# Learned estimates of DFT results for possibly hypothetical materials (not simulated directly)

tetragonal ThCsSb₂ (1 0 3) [P4/nmm, tetragonal] was studied in ML-r2SCAN+rVV10, where its surface energy equals 0.51 J/m2.
Within ML-r2SCAN+U, a single Li ↔ O site swap in orthorhombic LiNaO₂ [Cmme, orthorhombic] (charge: 0) is found to have an energy to exchange two nearby atoms of 2.46 eV.
δ-ZnCl₂(010) on MgP₂(100) [Pna2₁] was studied in ML-r2SCAN+rVV10 with HSE06 band edges, where its valence offset (film less substrate) equals -2.86 eV.
the Ge–GaAs₁₋ₓPₓ (x = 0.0625) heterointerface on a (001) GaAs substrate was studied in ML-HSE06 + SOC (remark: this method failed a lab check), where its hole barrier from the first layer into the second equals 0.59 eV.
Within ML-r2SCAN, rhombohedral Ta₂B₂As [R3̄m, rhombohedral] is found to have a phonon-limited resistivity at 300 K of 16.6 μΩ cm.
Within ML-HSE06 + SOC, the Hg₀.₂₅Cd₀.₇₅S₀.₁₂₅Se₀.₈₇₅–MgS heterointerface on a (001) ZnTe substrate (remark: this method failed a lab check) is found to have a hole barrier from the first layer into the second of 1.24 eV.
Within ML-r2SCAN+rVV10, amorphous Ge17P19In8Se56 (remark: a learned potential made the glass) is found to have a Young's modulus of 21.6 GPa.
Within ML-HSE06, HfTaCoNiSi2 [R3m] is found to have a predicted band gap of 1.39 eV.